compound, space group, case, theory, remark, result
"NaCl (100) [Fm-3m]/Si (110) [Fd-3m] junction, coincidence cell 2", -, -, ML-r²SCAN+rVV10 with HSE06 band edges, -, valence-band offset (film minus the substrate) -3.3 eV
SrWO₄ (strontium tungstate), No. 88, -, ML-r²SCAN, -, static relative permittivity 9
Mg5Al5P5Se2S3, R3m, -, ML-r²SCAN, -, effective mass of holes 1.1 m₀
Ge₈Mg₉Ni₃O₂₀, No. 187, -, ML-HSE06, -, estimated Eg 1.5 eV
a-As₅Se₆₁Zn₃₄, -, -, ML-r²SCAN, a learned potential made the glass, total dielectric constant (electronic + ionic) 12
LaNiGa, P-6m2, (0001) surface, ML-r²SCAN, -, work function Φ 2.1 eV
interface between Nb₀.₇Ti₀.₃O₁.₇₁N₀.₄₃ and GaN, -, -, ML-r²SCAN with hybrid band edges, a learned potential made the glass; this method failed a lab check, conduction band offset (insulator relative to the semiconductor) 0.3 eV
GdO₆OsRa₂, No. 225, -, ML-r²SCAN0, -, high-frequency dielectric constant ε∞ 4.6
MnO₅YZr, No. 55, -, ML-r²SCAN+U, -, estimated Eg 1.6 eV
Ca₂Cs₃F₇I₂Sr, No. 62, -, ML-r²SCAN, -, static relative permittivity 8
"SiO₂/HfO₂ (amorphous, oxide dipole layer with Zr/Th = 75/25)", -, -, ML-r²SCAN, a learned potential made the glass; this method failed a lab check; the HfO2 is largely crystalline, ΔVT -0.18 V
"BiAl₀.₅Sc₀.₅O₃/Ba₀.₅Pb₀.₅Zr₀.₇₅Ge₀.₂₅O₃ heterojunction, strained to AgTaO₃ (001)", -, -, an ML model of a dielectric-dependent hybrid with spin–orbit coupling, this method failed a lab check, valence-band offset (first layer minus the second layer) 0.1 eV
As₅Be₂Ga₅Se₂, No. 44, -, "an ML model of a calculation of effective masses (r²SCAN on HSE06's structure, without spin-orbit coupling)", -, average effective mass of holes 0.4 m₀
Cd2Be3Se4S, P21, -, ML-r²SCAN+rVV10, -, formation energy from the elements -0.9 eV atom⁻¹
In (101) in contact with spinel-structured MgGa₂O₄ (001), -, -, ML-r²SCAN+rVV10 with HSE06 band edges, -, n-type SBH 1.1 eV
TmMo2Pt2AgSn3, P3m1, -, ML-HSE06, 4f levels left out, estimated Eg 0.5 eV
Eu₅O₁₅Ta₄, No. 164, -, ML-r²SCAN, -, unscreened plasma frequency 0.4 eV
"ZnWO₄ (010) [P2/c] grown on Si (111) [Fd-3m], coincidence cell 2", -, -, ML-r²SCAN+rVV10, this method failed a lab check, work of separation per unit area 1.4 J/m^2
B₄O₁₂ScV₃, No. 146, -, ML-r²SCAN+rVV10, -, modulus of elasticity in shear 79 GPa
Ta3Co16, I-4, -, ML-r²SCAN, -, intrinsic resistivity at 300 K 52 uOhm cm
Al₄MgP₆Si, No. 24, "(011) slab, from the bulk band edges", ML-r²SCAN+rVV10, -, valence band maximum below the vacuum level 5.5 eV
RbS₄SbSr, No. 4, -, ML-r²SCAN+rVV10, -, estimated Eg 2.4 eV
Na₂O₆Si₂Zn, No. 43, -, ML-HSE06, -, formation energy from the elements -2.4 eV atom⁻¹
"Al₀.₃₇₅Ga₀.₆₂₅P₀.₀₆₂₅Sb₀.₉₃₇₅/CdS heterojunction, strained to InP (001)", -, -, ML-HSE06 with spin–orbit coupling, this method failed a lab check, valence-band offset (first layer minus the second layer) 2.0 eV
2L-AgInP₂Se₆, -, -, ML-r²SCAN+rVV10, this method failed a lab check, separation energy per unit area 0.27 J/m^2
Be₄CdTe₅, No. 119, Zn dopant on a Cd site, "an ML model of the study of a defect (r²SCAN+rVV10, against HSE06's band edges)", further charges may be stable, "formation energy of the defect with the Fermi level at mid-gap, under growth conditions that favour it -0.2 eV"
ScGa/InGaAs₂ (001), -, -, ML-r²SCAN with HSE06 band edges, this method failed a lab check, n-type SBH -0.3 eV
amorphous As42Si18Se29Te11, -, -, ML-r²SCAN+D3, a learned potential made the glass, estimated band gap Eg excluding band-tail states 1.6 eV
C₅Mo₂ScTi₂, No. 166, -, ML-r²SCAN, -, bulk modulus K 284 GPa
zircon-type BNbO₄, -, "neutral vacancy on the O sublattice, O-rich", ML-r²SCAN, -, defect formation energy 5.7 eV
"InAs/In₀.₃₁₂₅Al₀.₆₂₅Ga₀.₀₆₂₅As₀.₃₇₅Sb₀.₆₂₅ heterojunction, strained to In₀.₈₇₅Al₀.₁₂₅As (001)", -, -, ML-HSE06 with spin–orbit coupling, this method failed a lab check, valence-band offset (first layer minus the second layer) -0.2 eV
amorphous Sb30Ga8Si11Se51, -, -, ML-r²SCAN+D3, a learned potential made the glass, per-atom formation energy -0.3 eV atom⁻¹